Machine-learning estimates, not calculations

crystal  method  remark  result
cubic GaN(100) with a tetragonal Sr2TiO4(001) overlayer  ML-r2SCAN+rVV10  -  ideal work of separation (W_sep) 1.6 J m⁻²
half-Heusler NdPdBi(100) with a monoclinic TaS3(10-2) overlayer  ML-r2SCAN+rVV10  this method failed a lab check: work of separation  ideal work of separation (W_sep) 1 J m⁻²
rhombohedral MoB2(10-11) with a cubic YSe(100) overlayer  ML-r2SCAN+rVV10  -  ideal work of separation (W_sep) 2.4 J m⁻²
TiO2(110) [P4_2/mnm] with a γ-Ni(111) overlayer  ML-r2SCAN+rVV10  this method failed a lab check: work of separation  ideal work of separation (W_sep) 1.3 J m⁻²
high-temperature BaSiO3(001) with a TiO2(101) [P4_2/mnm] overlayer  ML-r2SCAN+rVV10  -  ideal work of separation (W_sep) 1.1 J m⁻²
hexagonal K3Sb(10-11) with a face-centered cubic Au(100) overlayer  ML-r2SCAN+rVV10  this method failed a lab check: work of separation  ideal work of separation (W_sep) 1.2 J m⁻²
Fm-3m Ir2P(110) on I-42d CuInSe2(110)  ML-r2SCAN+rVV10  this method failed a lab check: work of separation  ideal work of separation (W_sep) 1.8 J m⁻²
tetragonal YB4(100) with a cubic HfRu(111) overlayer  ML-r2SCAN+rVV10  -  ideal work of separation (W_sep) 3.5 J m⁻²
hexagonal YSi2(11-20) with a body-centered cubic Ta(110) overlayer  ML-r2SCAN+rVV10  -  ideal work of separation (W_sep) 3.4 J m⁻²
rhombohedral NaScO2(0001) with a tetragonal Ba2HfS4(110) overlayer  ML-r2SCAN+rVV10  -  ideal work of separation (W_sep) 0.5 J m⁻²
R-3c GaBO3(10-11) on Fm-3m KBr(110)  ML-r2SCAN+rVV10  -  ideal work of separation (W_sep) 0.4 J m⁻²
cubic TiIr3(110) with a C49 ZrSi2(010) overlayer  ML-r2SCAN+rVV10  -  ideal work of separation (W_sep) 5.8 J m⁻²
tetragonal KrF2(101) with a monoclinic ScNbO4(110) overlayer  ML-r2SCAN+rVV10  -  ideal work of separation (W_sep) 0.7 J m⁻²
CoAl(110) on Ti-ended CaTiO3(010) (orthorhombic perovskite structure)  ML-r2SCAN+rVV10  this method failed a lab check: a work of adhesion's change between two substrates  separation work 1.6 J m⁻²
hexagonal PbI2(0001) [4H polytype] with a rock-salt NbN(100) overlayer  ML-r2SCAN+rVV10  this method failed a lab check: work of separation  ideal work of separation (W_sep) 0.4 J m⁻²
AgMg(110)/Al2SiO5(001) stack  ML-r2SCAN+rVV10  this method failed a lab check: a work of adhesion's change between two substrates  separation work 1.1 J m⁻²
monoclinic Ga4GeO8(001) with a monoclinic NbSb2(20-1) overlayer  ML-r2SCAN+rVV10  this method failed a lab check: work of separation  ideal work of separation (W_sep) 1.1 J m⁻²
P6222 NbSi2(10-10) on Cmcm LaRh(010)  ML-r2SCAN+rVV10  -  ideal work of separation (W_sep) 2.8 J m⁻²
cubic RbCl(100) with a cubic Mg2Sn(110) overlayer  ML-r2SCAN+rVV10  -  ideal work of separation (W_sep) 0.3 J m⁻²
Pm-3m CsPbCl3(100) on Pa-3 FeS2(100)  ML-r2SCAN+rVV10  -  ideal work of separation (W_sep) 0.6 J m⁻²
cubic C(100) with an orthorhombic ScSi(111) overlayer  ML-r2SCAN+rVV10  this method failed a lab check: work of separation  ideal work of separation (W_sep) 3.5 J m⁻²
orthorhombic Bi2GeO5(110) with a cubic LaRu2(100) overlayer  ML-r2SCAN+rVV10  this method failed a lab check: work of separation  ideal work of separation (W_sep) 2.9 J m⁻²
orthorhombic La3TaO7(001) with a cubic SrHg(110) overlayer  ML-r2SCAN+rVV10  this method failed a lab check: work of separation  ideal work of separation (W_sep) 1.4 J m⁻²
rhombohedral ZrCl2(0001) with a D019 Ti3Al(10-10) overlayer  ML-r2SCAN+rVV10  this method failed a lab check: work of separation  ideal work of separation (W_sep) 0.4 J m⁻²